Within ML-r²SCAN+rVV10, glassy La₂O₃-BaO (molar ratio 47.1:52.9) (remark: a learned potential made the glass) is found to have a density of 5.80 g/cm³.